Short answer: ML-estimated shear modulus of BaZnGe2As4 is 31.1 GPa.